Machine-learning estimates, not calculations

According to ML-predicted HSE, interstitial nickel neighboring sulfur incorporated on the oxygen sublattice in monoclinic gallium sesquioxide has a pair binding energy for S_{O}^{×} + Ni_{i}^{×} → (S_{O}-Ni_{i})^{×} (isolated defects minus complex) of 0.22 eV.

According to surrogate HSE, interstitial cobalt neighboring arsenic incorporated on the indium sublattice in InP (indium monophosphide) has a pair binding energy for neutral defects (isolated defects minus complex) of 0.55 eV.

At the ML-HSE level, tellurium incorporated on the oxygen sublattice neighboring lanthanum incorporated on the zirconium sublattice in monoclinic zirconium(IV) oxide (P21/c) shows a pair binding energy for La_{Zr}′ + Te_{O}′ → (La_{Zr}-Te_{O})′′ (isolated defects minus complex) of 0.5 eV.

At the ML-predicted r²SCAN level, migration of the ruthenium interstitial in rhombohedral lithium metatantalate (R3c) (q = +2) shows a migration barrier of 2.36 eV.

According to surrogate HSE, migration of the rhenium interstitial in ordered ferroelectric Hf0.5Zr0.5O2 (Pc) (q = +3) has a migration barrier of 2.55 eV.

According to estimated HSE, interstitial hydrogen neighboring indium incorporated on the gallium sublattice in GaP (gallium monophosphide) has a pair binding energy for p-type limit, EF = Ev (isolated defects minus complex) of 0.09 eV.

According to estimated HSE, tin incorporated on the cadmium sublattice neighboring hafnium incorporated on the cadmium sublattice in CdTe (cadmium(II) telluride) has a pair binding energy for neutral defects (isolated defects minus complex) of 0.31 eV.

At the ML-estimated HSE level, interstitial vanadium neighboring silver on a lattice site in Si (elemental silicon) shows a pair binding energy for Ag_{Si}^{×} + vanadium_{i}^{•} → (Ag_{Si}-vanadium_{i})^{•} (isolated defects minus complex) of 1.37 eV.

At the ML-r²SCAN level, migration of the iron interstitial in diamond-cubic carbon (Fd-3m) (q = 0) shows a migration barrier of 1.97 eV.

According to ML-HSE, interstitial hydrogen neighboring silicon incorporated on the zinc sublattice in ZnTe (zinc telluride) (remark: shallow levels aren't counted) has a trap level Et − Ev (1+/3+) of 0.17 eV.

According to estimated HSE, a missing oxygen atom neighboring tungsten incorporated on the titanium sublattice in anatase titanium(IV) oxide (I41/amd) has a pair binding energy for neutral defects (isolated defects minus complex) of 0.16 eV.

According to ML-predicted r²SCAN, migration of the chromium interstitial in Ge (germanium) (q = 0) has a migration barrier of 0.57 eV.

According to ML-HSE, O on Sc's site next to Sb on Sc's site in cubic Sc2O3 (Ia-3) (remark: shallow levels aren't counted) has a trap level Et − Ev (5−/3−) of 5.33 eV.

According to estimated r²SCAN, the hydrogen–vacancy pair moving on the carbon sublattice in 3C-carborundum (F-43m) (q = +1) has a migration barrier of 3.08 eV.

According to surrogate HSE, interstitial sodium neighboring phosphorus incorporated on the oxygen sublattice in α-quartz silicon(IV) oxide (P3221) (remark: shallow levels aren't counted) has a trap level Et − Ev (2+/3+) of 0.57 eV.

According to surrogate HSE, antisite gallium on the nitrogen sublattice neighboring fluorine incorporated on the nitrogen sublattice in GaN (gallium mononitride) has a pair binding energy for F_{N}^{••} + Ga_{N}^{×} → (F_{N}-Ga_{N})^{••} (isolated defects minus complex) of 0.41 eV.